Machine-learning estimates.

When K₂YBiTe₄ [P2/m] (calculated at 300 K) is calculated with ML-r2SCAN+rVV10, the isotopically pure lattice thermal conductivity is 1.72 W/(m K). We ran ML-DD-RSH-CAM on a Ta-on-Sr antisite (TaSr) in Sr₂TaN₃ [Cmc2₁] (remark: further charges may be stable) and found that its transition level ε(0/1-) measured from the VBM is 3.83 eV. We ran ML-r2SCAN+rVV10 with HSE06 band edges on Pm-3n W(110) on Ibam Na3AgO2(001) (remark: this method failed a lab check) and found that its n-type SBH is 0.44 eV. When La₄Cu₂O [C2/m] is calculated with ML-DFT-r2SCAN, the resistivity ρ at 300 K is 130 micro-ohm cm. When TaPd₂B [I4₁md] is calculated with ML-DFT-r2SCAN, the heat of formation is -0.36 eV/atom. We ran ML-r2SCAN+rVV10 on a Mo (111) contact to single-layer PbI₂ and found that its unrelaxed work of adhesion is 0.74 J/m². We ran ML-r2SCAN+rVV10 on a Pb₂O₃ (100)/RbGeI₃ (110) junction (remark: this method failed a lab check) and found that its work of separation (WoS) is 0.38 J/m². We ran ML-r2SCAN+rVV10 on 74.9WO₃-7B₂O₃-9.6TeO₂-8.6ZrO₂ glass (mol%) (remark: a learned potential made the glass) and found that its formation energy per atom is -2.26 eV/atom. When amorphous Te35Bi34Pb18Zr13 oxide is calculated with ML-r2SCAN with HSE06's shift (remark: a learned potential made the glass; this method failed a lab check), the predicted optical band gap Eg from the Tauc plot is 3.44 eV. When TiSi₃ in contact with amorphous HfSiO₄ is calculated with ML-DFT-r2SCAN (remark: a learned potential made the glass; this method failed a lab check), the effective work function (EWF) is 4.26 eV. We ran ML-DFT-r2SCAN on a CrFe₂Ni₂(010) slab [P1̄] and found that its γ_surf is 2.38 J/m². We ran ML-r2SCAN+rVV10 on RhTaMoO₇ [P2₁] and found that its me* is 1.19 m₀. When MnHC₂O₃ [P2₁/c] is calculated with ML-DFT-r2SCAN, the me* is 5.9 m₀. We ran an ML model of a dielectric-dependent hybrid + SOC on the Ca₀.₅Sr₀.₅SnO₃–NaSbO₃ heterointerface grown on LSAT(001) (remark: this method failed a lab check) and found that its barrier height for electrons going from Sr₀.₅Ca₀.₅SnO₃ to NaSbO₃ is -1.80 eV. When Cs2In2TeS3 [Cm] is calculated with ML-DFT-HSE06, the predicted energy gap is 2.92 eV. When GdCuHg₃₀Se₈S₂₄ [Cm] is calculated with ML-DFT-HSE06, the predicted energy gap is 0.20 eV. We ran ML-r2SCAN+rVV10 on an In (001)/BaSnO₃ (110) junction, coincidence cell 2 (remark: this method failed a lab check) and found that its work of separation (WoS) is 1.07 J/m². When a Pd₅Cu₇(001) slab [C2/m] is calculated with an ML model of the study of adsorption in HSE06+D4 (starting from r2SCAN's structures), the ΔE_N* (HSE06+D4) is 0.96 eV. We ran ML-r2SCAN+U on ZnMnAl₂O₆ [R3] and found that its heat of formation is -2.58 eV/atom. We ran ML-r2SCAN with HSE06 band edges on the Si (111)/LaZn interface, with S segregated at the interface (remark: this method failed a lab check) and found that its n-type SBH is 0.41 eV. We ran ML-DFT-r2SCAN on Au₃Ni₃Ga [Cmcm] and found that its bulk modulus B0 is 165 GPa. When Zn3GaAlO6 [R3m] is calculated with ML-DFT-r2SCAN, the static dielectric constant κ is 9.4. We ran ML-r2SCAN+rVV10 on a neutral vacant S site (VS) in Th₈Tc₃Se₄S [R3̄m] (at the S-rich extreme) and found that its energy of formation is 4.80 eV. When a neutral vacant Ga site (VGa) in Sc₂Pd₃Ga₉ [C2/c] (at the Ga-rich extreme) is calculated with ML-DFT-r2SCAN, the energy of formation is 0.74 eV. We ran ML-r2SCAN+rVV10 on a CaCo₂(101̄2) slab [P6₃/mmc] and found that its γ_surf is 1.18 J/m². We ran ML-r2SCAN+rVV10 on a Rb₂AgScCl₆(110) slab [Fm3̄m] and found that its ionization energy is 6.76 eV. We ran ML-r2SCAN+D3 on amorphous Si36Sb14Se17Te33 (remark: a learned potential made the glass) and found that its predicted band gap (tail states excluded) is 1.36 eV. When a Sr₂Pd₆BiSb(021) slab [C2/m] is calculated with ML-RPBE, the Cl adsorption energy (RPBE) is -1.60 eV. We ran ML-DFT-r2SCAN on Ba3Th2ZrBe3V6O27 [P-1] and found that its high-frequency dielectric constant is 3.77. We ran ML-r2SCAN+rVV10 with HSE06 band edges on Pm-3m BaSnO3(110) on R-3m CaGa2As2(10-14) and found that its barrier height for holes going from BaSnO₃ to CaGa₂As₂ is -3.61 eV. When an In dopant on a Cd site (InCd) in AgCd₂GaS₄ [I4̄2m] (growth conditions giving the lowest defect formation energy) is calculated with ML-r2SCAN with HSE06 band edges (remark: further charges may be stable), the defect formation energy at mid-gap is -0.06 eV. When PdAuGa₃ [Immm] is calculated with ML-DFT-r2SCAN, the heat of formation is -0.32 eV/atom.